Machine-learning estimates, not calculations

Cmcm TlI(001) on Fd-3m Si(110) by estimated r2SCAN+rVV10 => work of separation per unit area 0.7 J/m²
HfO2(010) [Pbca]/HfS3(001) [P21/m] by estimated r2SCAN+rVV10 => work of separation per unit area 0.28 J/m²
I4/mmm Gd2BiO2(001) on P21/c ZnAs2(100) by estimated r2SCAN+rVV10 (remark: this method failed a lab check: work of separation) => work of separation per unit area 1.44 J/m²
NaYS2(10-14) [R-3m]/HfO2(001) [P42/nmc] by estimated r2SCAN+rVV10 => work of separation per unit area 0.74 J/m²
NbAs2(10-1) [C2/m]/MoC(11-20) [P-6m2] by estimated r2SCAN+rVV10 => work of separation per unit area 2.22 J/m²
Fd-3m YNi2(110) on P21/m HfSe3(10-1) by estimated r2SCAN+rVV10 (remark: this method failed a lab check: work of separation) => work of separation per unit area 2.85 J/m²
CrB(010) [Cmcm]/NbIr(101) [P4/mmm] by estimated r2SCAN+rVV10 => work of separation per unit area 5.23 J/m²
Sc2C(0001) [P-3m1]/ZnWO4(110) [P2/c] by estimated r2SCAN+rVV10 (remark: this method failed a lab check: work of separation) => work of separation per unit area 3.2 J/m²
I4/mmm Ba2SnO4(001) on I-4 ZnGa2Te4(100) by estimated r2SCAN+rVV10 => work of separation per unit area 0.33 J/m²
SiO2(01-11) [P3221]/LaNbO4(110) [C2/c] by estimated r2SCAN+rVV10 => work of separation per unit area 2.17 J/m²
PtCoO2(01-12) [R-3m]/PrHg(110) [Pm-3m] by estimated r2SCAN+rVV10 => work of separation per unit area 2.77 J/m²
NbGa3(112) [I4/mmm]/Y3Ge5(010) [Fdd2] by estimated r2SCAN+rVV10 => work of separation per unit area 1.93 J/m²
F-43m InSb(111)A on R-3m Ba3P2O8(0001) by estimated r2SCAN+rVV10 => work of separation per unit area 0.45 J/m²
Tl(0001) on Pd2Si(11−21) (Fe2P structure) by estimated r2SCAN+rVV10 (remark: this method has passed no lab check, and failed one on pairs that react) => interface separation energy 1.51 J/m²
Ir3Si4(100) [Pnma]/LaRh2(100) [Fd-3m] by estimated r2SCAN+rVV10 => work of separation per unit area 3.84 J/m²
Pnma Ni3B(011) on C2221 BaNb2O6(010) by estimated r2SCAN+rVV10 (remark: this method failed a lab check: work of separation) => work of separation per unit area 1.41 J/m²
V(110) on TiSi2(010) (C54 structure) by estimated r2SCAN+rVV10 (remark: this method has passed no lab check, and failed one on pairs that react) => interface separation energy 4.45 J/m²
KErTe2(0001) [R-3m]/CaCd2As2(0001) [P-3m1] by estimated r2SCAN+rVV10 => work of separation per unit area 0.41 J/m²
P21212 Pd7Se4(010) on Fm-3m SrO(100) by estimated r2SCAN+rVV10 (remark: this method failed a lab check: work of separation) => work of separation per unit area 0.97 J/m²
HfRu(111) [Pm-3m]/YbIn(111) [Pm-3m] by estimated r2SCAN+rVV10 => work of separation per unit area 3.44 J/m²
Cmcm LaRh(010) on Im-3m V(110) by estimated r2SCAN+rVV10 => work of separation per unit area 2.86 J/m²
Ti(0001) on WO3(010) (monoclinic tungsten trioxide structure) by estimated r2SCAN+rVV10 (remark: this method failed a lab check: a work of adhesion's change between two substrates) => interface separation energy 3.9 J/m²
Fm-3m Pd(111) on R-3c Ni3C(01-12) by estimated r2SCAN+rVV10 => work of separation per unit area 3.96 J/m²
Fm-3m TiN(100) on P-3m1 CaMg2Sb2(10-11) by estimated r2SCAN+rVV10 (remark: this method failed a lab check: work of separation) => work of separation per unit area 0.69 J/m²
Si(111) [Fd-3m]/RbBr(100) [Fm-3m] by estimated r2SCAN+rVV10 => work of separation per unit area 0.38 J/m²
BeSe(110) [F-43m]/HfSiO4(101) [I41/amd] by estimated r2SCAN+rVV10 => work of separation per unit area 1.03 J/m²
Zr2InN(0001) [P63/mmc]/AuZn(100) [Pm-3m] by estimated r2SCAN+rVV10 => work of separation per unit area 3.47 J/m²
Ti3Al(0001) [P63/mmc]/Ni(111) [Fm-3m] by estimated r2SCAN+rVV10 => work of separation per unit area 5.07 J/m²
Pd2Si(0001) [P-62m]/TaN(11-20) [P-6m2] by estimated r2SCAN+rVV10 => work of separation per unit area 3.28 J/m²
AgMg(110) on TiSi(001) (FeB structure) by estimated r2SCAN+rVV10 (remark: this method has passed no lab check, and failed one on pairs that react) => interface separation energy 1.9 J/m²
Ti3AlC(110) [Pm-3m]/ZnRh2O4(100) [Fd-3m] by estimated r2SCAN+rVV10 (remark: this method failed a lab check: work of separation) => work of separation per unit area 6.38 J/m²
AgInO2(01-12) [R-3m]/Ag3PS4(100) [Pmn21] by estimated r2SCAN+rVV10 => work of separation per unit area 0.85 J/m²